Surrogate-model predictions

orthorhombic NiSi(011) deposited on hexagonal LaCu$_2$(10$\bar{1}$1) by ML-predicted r2SCAN+rVV10 -> work of separation 3.07 J/m²
hexagonal Ti$_2$AlC(0001) deposited on L12 VRh$_3$(111) by ML-predicted r2SCAN+rVV10 -> work of separation 5.34 J/m²